Estimated by a model fitted to DFT

At the ML-estimated r2SCAN+rVV10 level, Ta5B6 (010) (Cmmm) with a Ta (110) (Im-3m) overlayer shows a work of separation of 6.3 J/m².
According to ML-estimated r2SCAN+rVV10, Ag3Sn (100) (Pmmn) with a Ti3AlC (110) (Pm-3m) overlayer has a work of separation of 3.2 J/m².
At the ML-estimated r2SCAN+rVV10 level, HfSi (110) (Pnma) with a TiAl (001) (P4/mmm) overlayer shows a work of separation of 3.5 J/m².
At the ML-estimated r2SCAN+rVV10 level, BaTiO3 (100) (P4mm) with a CsPbF3 (110) (Pm-3m) overlayer shows a work of separation of 1.4 J/m².
According to ML-estimated r2SCAN+rVV10, BiOCl (001) (P4/nmm) with a Ti2InN (0001) (P63/mmc) overlayer (remark: this method failed a lab check: work of separation) has a work of separation of 1.9 J/m².
According to ML-estimated r2SCAN+rVV10, V (110) (Im-3m) with a SrGa4 (101) (I4/mmm) overlayer has a work of separation of 3.2 J/m².
According to ML-estimated r2SCAN+rVV10, SrPd5 (0001) (P6/mmm) with a CoAl (100) (Pm-3m) overlayer has a work of separation of 5 J/m².
At the ML-estimated r2SCAN+rVV10 level, TaMoN (001) (P4/nmm) with a Mo3Ge (100) (Pm-3n) overlayer shows a work of separation of 2.4 J/m².
At the ML-estimated r2SCAN+rVV10 level, Cu2CdSiTe4 (001) (I-42m) with a PdAs2 (100) (Pa-3) overlayer (remark: this method failed a lab check: work of separation) shows a work of separation of 0.7 J/m².
According to ML-estimated r2SCAN+rVV10, SrTiO3 (110) (Pm-3m) with a Rh2P (110) (Fm-3m) overlayer (remark: this method failed a lab check: work of separation) has a work of separation of 1.2 J/m².
At the ML-estimated r2SCAN+rVV10 level, CuInS2 (101) (I-42d) with a Cu3Sn (001) (Pmmn) overlayer (remark: this method failed a lab check: work of separation) shows a work of separation of 0.9 J/m².
At the ML-estimated r2SCAN+rVV10 level, RuAl2 (111) (Fddd) with a Si2N2O (010) (Cmc21) overlayer shows a work of separation of 2.5 J/m².